| Formula | Space group | Case | Method | Electron affinity [eV] |
|---|---|---|---|---|
| HfV6Ga2O20(011) | P2_1/c | from the bulk band edges | ML-r2SCAN | 6.09 |
| Cs4Ra2Bi2Pb4O21 | P-1 | (010) surface, from the bulk band edges | ML-HSE06 | 3.90 |
| BaHgMgAsP | Cmc21 | (310) surface, from the bulk band edges | ML-r2SCAN+rVV10 | 2.96 |
| Co4Mn9O26(10-10) | P3c1 | from the bulk band edges | ML-HSE06 | 5.93 |
| SrCu(TeO3)2(201) | C2/c | from the bulk band edges | ML-r2SCAN | 3.78 |
| BaB2O2(001) | I4_1/amd | from the bulk band edges | ML-HSE06 | 0.69 |
| Cu2Te2O5I2 | P-4 | (103) surface, from the bulk band edges | ML-r2SCAN | 4.95 |
| Ge7ZrO16(001) | P1 | from the bulk band edges | ML-r2SCAN | 4.50 |
| Sr2ZrSi2O8(100) | P4bm | from the bulk band edges | ML-HSE06 | 1.32 |
| ZnAlAsTe(11-20) | R3m | from the bulk band edges | ML-r2SCAN | 3.52 |
| C9H12N6OS(100) | P-1 | from the bulk band edges | ML-HSE06 | 2.11 |
| MgMnAl4Se8(100) | P-4 | from the bulk band edges | ML-HSE06 | 4.09 |